## Ge/CdS, (001) orientation, at the in-plane lattice constant of Zn0.625Cd0.375Se
ML-HSE06+SOC results
remark: this method failed a lab check
CBO (CdS relative to Ge): -0.22 eV

## InP/In0.5Al0.3125Ga0.1875As, (001) orientation, at the in-plane lattice constant of GaAs
ML-HSE06+SOC results
remark: this method failed a lab check
CBO (In0.5Al0.3125Ga0.1875As relative to InP): 0.09 eV

## InGaP (50% In)/AlGaP (81.25% Al), (001) orientation, at the in-plane lattice constant of In0.625Ga0.375P
ML-HSE06+SOC results
remark: this method failed a lab check
CBO (Al0.8125Ga0.1875P relative to In0.5Ga0.5P): -0.33 eV

## In0.375Al0.125Ga0.5As0.8125P0.1875/InGaAs (31.25% In), (001) orientation, at the in-plane lattice constant of In0.75Ga0.25P
ML-HSE06+SOC results
remark: this method failed a lab check
CBO (In0.3125Ga0.6875As relative to In0.375Al0.125Ga0.5As0.8125P0.1875): -0.23 eV

## Zn0.5625Cd0.4375Se/AlAs on In0.25Al0.75As(001)
ML-HSE06+SOC results
remark: this method failed a lab check
CBO (AlAs relative to Zn0.5625Cd0.4375Se): 0.52 eV

## In0.6875Ga0.3125As0.5P0.5/In0.8125Ga0.1875As0.4375P0.5625, (001) orientation, at the in-plane lattice constant of In0.75Ga0.25P
ML-HSE06+SOC results
remark: this method failed a lab check
CBO (In0.8125Ga0.1875As0.4375P0.5625 relative to In0.6875Ga0.3125As0.5P0.5): -0.02 eV

## In0.3125Al0.6875As0.1875P0.8125/In0.125Al0.875As0.25P0.75, (001) orientation, at the in-plane lattice constant of In0.25Al0.75As
ML-HSE06+SOC results
remark: this method failed a lab check
CBO (In0.125Al0.875As0.25P0.75 relative to In0.3125Al0.6875As0.1875P0.8125): -0.13 eV

## InP/Al0.4375Ga0.5625As0.0625Sb0.9375, (001) orientation, at the in-plane lattice constant of GaSb
ML-HSE06+SOC results
remark: this method failed a lab check
CBO (Al0.4375Ga0.5625As0.0625Sb0.9375 relative to InP): 0.80 eV

## InAs/In0.125Al0.4375Ga0.4375Sb, (001) orientation, at the in-plane lattice constant of InAs
ML-HSE06+SOC results
remark: this method failed a lab check
CBO (In0.125Al0.4375Ga0.4375Sb relative to InAs): 1.29 eV

## ZnCdSe (43.75% Zn)/InGaAs (50% In), (001) orientation, at the in-plane lattice constant of InP
ML-HSE06+SOC results
remark: this method failed a lab check
CBO (In0.5Ga0.5As relative to Zn0.4375Cd0.5625Se): -0.20 eV

## In0.875Al0.125P/Al0.5625Ga0.4375As0.75P0.25 on GaAs0.75Sb0.25(001)
ML-HSE06+SOC results
remark: this method failed a lab check
CBO (Al0.5625Ga0.4375As0.75P0.25 relative to In0.875Al0.125P): 0.17 eV

## GaAs/AlGaAs (75% Al), (001) orientation, at the in-plane lattice constant of AlAs0.5P0.5
ML-HSE06+SOC results
remark: this method failed a lab check
CBO (Al0.75Ga0.25As relative to GaAs): -0.02 eV

## SiGe (53.125% Ge)/GaPSb (56.25% Sb), (110) orientation, at the in-plane lattice constant of InAs0.4375P0.5625
ML-HSE06+SOC results
remark: this method failed a lab check
CBO (GaP0.4375Sb0.5625 relative to Si0.46875Ge0.53125): 0.56 eV

## AlP/AlAsSb (18.75% Sb), (110) orientation, at the in-plane lattice constant of ZnSe
ML-HSE06+SOC results
remark: this method failed a lab check
CBO (AlAs0.8125Sb0.1875 relative to AlP): 0.14 eV

## SiGe (31.25% Ge)/SiGe (93.75% Ge), (001) orientation, at the in-plane lattice constant of Si0.25Ge0.75
ML-HSE06+SOC results
remark: this method failed a lab check
CBO (Si0.0625Ge0.9375 relative to Si0.6875Ge0.3125): 0.49 eV

## SiGe (90.625% Ge)/Hg0.5Zn0.5S0.3125Se0.6875, (110) orientation, at the in-plane lattice constant of ZnSe
ML-HSE06+SOC results
remark: this method failed a lab check
CBO (Hg0.5Zn0.5S0.3125Se0.6875 relative to Si0.09375Ge0.90625): -0.64 eV

## Zn0.3125Cd0.6875Se/In0.125Al0.875P on InP(001)
ML-HSE06+SOC results
remark: this method failed a lab check
CBO (In0.125Al0.875P relative to Zn0.3125Cd0.6875Se): 0.36 eV

## GaAs0.5Sb0.5/Al0.75Ga0.25As on GaAs(110)
ML-HSE06+SOC results
remark: this method failed a lab check
CBO (Al0.75Ga0.25As relative to GaAs0.5Sb0.5): 0.15 eV

## Al0.125Ga0.875As0.625Sb0.375/Al0.75Ga0.25As0.375Sb0.625, (001) orientation, at the in-plane lattice constant of GaP
ML-HSE06+SOC results
remark: this method failed a lab check
CBO (Al0.75Ga0.25As0.375Sb0.625 relative to Al0.125Ga0.875As0.625Sb0.375): -0.34 eV

## SiSn (9.375% Sn)/CdMgS (37.5% Cd), (001) orientation, at the in-plane lattice constant of GaAs
ML-HSE06+SOC results
remark: this method failed a lab check
CBO (Cd0.375Mg0.625S relative to Si0.90625Sn0.09375): 0.25 eV

## In0.0625Al0.9375Sb/In0.875Al0.125As on GaSb(001)
ML-HSE06+SOC results
remark: this method failed a lab check
CBO (In0.875Al0.125As relative to In0.0625Al0.9375Sb): -1.25 eV

## Al0.0625Ga0.9375As0.5Sb0.5/Al0.375Ga0.625As0.25Sb0.75 on InP(001)
ML-HSE06+SOC results
remark: this method failed a lab check
CBO (Al0.375Ga0.625As0.25Sb0.75 relative to Al0.0625Ga0.9375As0.5Sb0.5): 0.44 eV

## SiGe (71.875% Ge)/SiGe (3.125% Ge), (001) orientation, at the in-plane lattice constant of Si
ML-HSE06+SOC results
remark: this method failed a lab check
CBO (Si0.96875Ge0.03125 relative to Si0.28125Ge0.71875): -0.25 eV

## SiGe (50% Ge)/SiGe (43.75% Ge), (001) orientation, at the in-plane lattice constant of Si
ML-HSE06+SOC results
remark: this method failed a lab check
CBO (Si0.5625Ge0.4375 relative to Si0.5Ge0.5): -0.03 eV

## InGaAs (12.5% In)/InGaAs (6.25% In), (001) orientation, at the in-plane lattice constant of GaP
ML-HSE06+SOC results
remark: this method failed a lab check
CBO (In0.0625Ga0.9375As relative to In0.125Ga0.875As): 0.07 eV

## Zn0.3125Cd0.6875Se/In0.6875Al0.3125As on GaSb(001)
ML-HSE06+SOC results
remark: this method failed a lab check
CBO (In0.6875Al0.3125As relative to Zn0.3125Cd0.6875Se): 0.00 eV

## In0.3125Al0.3125Ga0.375N/InGaN (6.25% In), (0001) orientation, at the in-plane lattice constant of GaN
ML-HSE06+SOC results
remark: this method failed a lab check
CBO (In0.0625Ga0.9375N relative to In0.3125Al0.3125Ga0.375N): 0.31 eV

## In0.8125Ga0.1875As/Al0.4375Ga0.5625Sb on In0.875Al0.125As(001)
ML-HSE06+SOC results
remark: this method failed a lab check
CBO (Al0.4375Ga0.5625Sb relative to In0.8125Ga0.1875As): 1.24 eV

## InAlAs (50% In)/AlGaP (62.5% Al), (001) orientation, at the in-plane lattice constant of GaAs
ML-HSE06+SOC results
remark: this method failed a lab check
CBO (Al0.625Ga0.375P relative to In0.5Al0.5As): -0.26 eV

## InAsP (43.75% P)/MgSe, (110) orientation, at the in-plane lattice constant of GaSb
ML-HSE06+SOC results
remark: this method failed a lab check
CBO (MgSe relative to InAs0.5625P0.4375): 1.10 eV

## HgCdSe (37.5% Hg)/In0.4375Ga0.5625As0.8125P0.1875, (001) orientation, at the in-plane lattice constant of InP
ML-HSE06+SOC results
remark: this method failed a lab check
CBO (In0.4375Ga0.5625As0.8125P0.1875 relative to Hg0.375Cd0.625Se): 0.51 eV

## InAlAs (81.25% In)/In0.1875Al0.625Ga0.1875As0.4375Sb0.5625, (001) orientation, at the in-plane lattice constant of Al0.6875Ga0.3125Sb
ML-HSE06+SOC results
remark: this method failed a lab check
CBO (In0.1875Al0.625Ga0.1875As0.4375Sb0.5625 relative to In0.8125Al0.1875As): 0.85 eV